Crystal & Functional & Remark & VBO (first layer − the second layer) [eV] \\
\hline
junction between Ge$_{0.25}$Si$_{0.75}$ and Ge$_{0.1875}$Si$_{0.8125}$ (substrate: Si(001)) & ML-HSE06 with spin–orbit coupling & this method failed a lab check & 0.06 \\
junction between Mg$_{0.6875}$Zn$_{0.3125}$Se and In$_{0.25}$Al$_{0.1875}$Ga$_{0.5625}$As (substrate: GaSb(001)) & ML-HSE06 with spin–orbit coupling & this method failed a lab check & -1.43 \\
junction between Al$_{0.1875}$Ga$_{0.8125}$As$_{0.75}$P$_{0.25}$ and MgTe$_{0.25}$S$_{0.75}$ (substrate: GaAs(001)) & ML-HSE06 with spin–orbit coupling & this method failed a lab check & 1.02 \\
junction between Sn$_{0.0625}$Ge$_{0.9375}$ and Ge$_{0.0625}$Si$_{0.9375}$ (substrate: Ge(001)) & ML-HSE06 with spin–orbit coupling & this method failed a lab check & 0.62 \\
junction between Ga$_{0.1875}$In$_{0.8125}$As and Ga$_{0.625}$Al$_{0.375}$Sb (substrate: InP(001)) & ML-HSE06 with spin–orbit coupling & this method failed a lab check & -0.62 \\
junction between Ga$_{0.9375}$Al$_{0.0625}$N and Zn$_{0.75}$Cd$_{0.25}$O (substrate: ZnO(0001)) & ML-HSE06 with spin–orbit coupling & this method failed a lab check & -0.18 \\
junction between ZnTe$_{0.125}$Se$_{0.875}$ and AlP (substrate: GaSb(110)) & ML-HSE06 with spin–orbit coupling & this method failed a lab check & -0.10 \\
junction between MgS and GaP$_{0.8125}$As$_{0.1875}$ (substrate: In$_{0.1875}$Al$_{0.8125}$P(001)) & ML-HSE06 with spin–orbit coupling & this method failed a lab check & -2.12 \\